These calculated values have been blurred a little, so none is exact.

The approximate hybrid DFT (HSE06) result for the metastable (2+/+) CTL above the VBM of the B_Si–Vac_N complex in beta-silicon nitride (P6_3/m, no. 176) is 1.33 eV.
For the pair binding energy (B_Si (q = 0) + Ge_Si (q = 0) ⇌ (B_Si–Ge_Si) (q = 0), positive = bound) of the B_Si–Ge_Si complex in alpha-quartz silicon dioxide (P3_221, no. 154), approximate PBE0 yields 0.41 eV.
Estimated conduction band step from SnSe2 to MoTeS for MoTeS on SnSe2 (approximate r²SCAN+rVV10 with HSE06 band edges): 0.36 eV.
For a film of LaCd (100) on t-ZrO2 (001) (remark: this method failed a lab check: work of separation), the W_sep expected from approximate r²SCAN+rVV10 is about 2.11 J/m².
The entry for the β-Ga1.75Al0.25O3/β-AlGaO3 interface (substrate: β-AlGaO3(010)) records the approximate dielectric-dependent hybrid + SOC conduction band step from β-Al0.25Ga1.75O3 to β-AlGaO3 as 1.12 eV.
For reference, the approximate dielectric-dependent hybrid + SOC valence band step from β-Al1.25Ga0.75O3 to β-Al0.5Ga1.5O3 for the β-Ga1.5Al0.5O3/β-Ga0.75Al1.25O3 interface (substrate: β-Al0.5Ga1.5O3(001)) (remark: this method failed a lab check: barrier for holes) is 0.18 eV.
For the As_N–Li_i complex in wurtzite gallium(III) nitride, the pair binding energy (neutral pair from neutral constituents, positive = bound) at the approximate hybrid DFT (HSE06) level of theory is about 0.3 eV.
In the approximate r²SCAN with HSE06 band edges description of ErZn12 deposited on GaN (10-10) (remark: this method failed its lab check; 4f levels left out), the electron barrier height is about 1.48 eV.
For Mo(110) on CaZrO3(001) (orthorhombic perovskite structure), the approximate r²SCAN+rVV10 with HSE06 band edges electron barrier height is 1.24 eV.
The pair binding energy (Fermi level at the conduction band minimum, positive = bound) obtained with approximate hybrid DFT (HSE06) for the C_Ga–Zn_Ga complex in hexagonal gallium(III) nitride is 0.88 eV.
The approximate hybrid DFT (HSE06) data give the pair binding energy (Fermi level at the host's own trapped hole's level, positive = bound) for the Ba_Hf–Nb_Hf complex in m-hafnia (remark: the host may rearrange around Ba_Hf–Nb_Hf(+2); a lower state of Ba_Hf–Nb_Hf(+2) may be missing; the host may rearrange around Ba_Hf(+1); a lower state of Ba_Hf(+1) may be missing) as 0.25 eV.
The approximate hybrid DFT (HSE06) result for the pair binding energy (Fermi level at the conduction band minimum, positive = bound) of the N_P–O_P complex in zinc-blende indium(III) phosphide is -0.03 eV.
Within approximate hybrid DFT (HSE06), the pair binding energy (neutral pair from neutral constituents, positive = bound) for Sn on In's site next to W on In's site in InGaZnO4 (P2/m, an ordered alloy) comes to about -0.37 eV.
Entry for hexagonal CdS (11-20) with a Ni (110) overlayer (remark: this method failed a lab check: a barrier's change between two metals on one substrate): approximate r²SCAN+rVV10 with HSE06 band edges electron barrier height = about 0.1 eV.
If you need the pair binding energy (neutral pair from neutral constituents, positive = bound) for the B_C–P_Si complex in zinc-blende silicon carbide, approximate hybrid DFT (HSE06) gives about 3.22 eV.
Question: For the Al0.9375In0.0625P/Ga0.25Al0.75P interface (substrate: GaP(001)), what is the valence band step from Al0.75Ga0.25P to In0.0625Al0.9375P in approximate HSE06 + SOC? Answer: about 0.0 eV.
The approximate hybrid DFT (HSE06) value of the pair binding energy (neutral pair from neutral constituents, positive = bound) for the B_Si–H_i complex in 4H-silicon carbide (P6_3mc, no. 186) is about 4.20 eV.
Estimated per-defect segregation energy for the Σ11(113) boundary of rhodium with H solute in interstice 1 (approximate HSE06 (VASP, on a learned potential's structure, coarse mesh)): 0.0 eV.
